Estimates, from a fitted model

compound | ML-estimated static dielectric constant
Ni3TeSe6, 18.2
SbFeTe4, 34.2
Al3Nb2Mn4PO16, 14.7
NbF3O, 14.6
K4Cs2Si4Se2O17, 6.5
SbF5 (space group P63/mmc), 4.90
GdCa2SbO6, 17.8
Ca0.6Ba0.4MnO3, 35.9
Be0.4Mg0.6O, 9.2
Li1.33Na0.67IrO3, 15.4
HIrSO4, 6.7
Sm1.96Gd0.04Be2GeO7, 12.0
Ba2HoNbCe0.0176Zr0.0004O6.04, 39.7
Ca3LaP3O12, 10.1
Ti4Cu3BaO12, 119
AuTl3S2, 25.5
SmBe2H7, 13.9
Mn3Ta2Ce2O13, 27.1
HoGeO3 (space group P63cm), 10.8
Cd4As2O7 (space group Pnma), 10.2
Sr2EuMn2Cu3O8, 17.3
Li3.12P0.96V0.04O4, 5.9
In2CoO4, 10.4
CdSr2Ge2O7, 9.6